Estimated by a model fitted to DFT

crystal & symmetry & case & method & remark & result \\
\hline
HfO2 & Pca21 & Lu on Hf's site next to a vacancy of O & ML-estimated HSE & - & binding energy (positive if they attract) (between neutral defects) 3.82 eV \\
4H-carborundum & - & interstitial chlorine atom complexed with a magnesium substitutional on silicon (Cl_{i}–Mg_{Si}) & surrogate HSE & shallow levels aren't counted & transition level above valence band (0/-1) 0.88 eV \\